Surrogate-model predictions

compound	symmetry	case	functional	result
β-Ga2O3	-	Zn on the Ga site beside Na at a Ga site	surrogate HSE06	neutral binding energy 0.75 eV
zinc-blende InP	F-43m	As_In substitutional defect directly beside the O_P substitutional defect	ML-HSE06	binding energy for E_F pinned at the valence band's top -0.3 eV
wurtzite ZnO	-	Sb on the Zn sublattice and one Cu atom in place of a host Zn atom side by side	surrogate HSE06	charge-neutral pair binding energy 0.64 eV
bixbyite In2O3	Ia-3	Cl_O-O_In complex	ML-estimated HSE06	binding energy (positive if they attract) (between neutral defects) 2.23 eV
α-Al2O3	-	complex of the Cl_O substitutional defect and Be occupying one Al site at nearest-neighbour separation	ML-predicted HSE06	charge-conserving binding energy for Be_Al(0) + Cl_O(+1) → Be_Al–Cl_O(+1) 1.2 eV
monoclinic HfO2	P21/c	first-neighbour pair formed by one Lu atom in place of a host Hf atom and Mg on the Hf sublattice	estimated HSE06	binding energy of the +1 complex 0.76 eV
zinc-blende SiC	-	manganese interstitial beside substitutional fluorine on the silicon sublattice	surrogate HSE06	binding energy (positive if they attract) (F_Si(+1) + Mn_i(+1) → F_Si–Mn_i(+2)) 2.01 eV
wurtzite GaN	-	complex of a single Mn atom replacing Ga and a single W atom replacing Ga at nearest-neighbour separation	ML-estimated HSE06	complex binding energy for total charge -1 0.48 eV
cubic BN	-	Sn at a site normally held by B paired with Zr on the B sublattice at nearest-neighbour distance	ML-HSE06	defect-pair binding energy for Sn_B(+1) + Zr_B(+1) → Sn_B–Zr_B(+2) -0.71 eV
hafnon (HfSiO4)	-	La on Hf's site next to Mo on Hf's site	surrogate HSE06	binding energy at E_F = the conduction band's bottom -0.79 eV
HfZrO4	Pc	complex of P at a site normally held by Hf and the O interstitial at nearest-neighbour separation, an ordered alloy	surrogate HSE06	pair binding energy (P_Hf(+1) + O_i(0) → P_Hf–O_i(+1)) 0.65 eV
gallium arsenide (GaAs)	-	defect pair of a vanadium interstitial defect and a Hf atom occupying a Ga lattice site	ML-HSE06	association energy (EF at the VBM, > 0 is attractive) -0.44 eV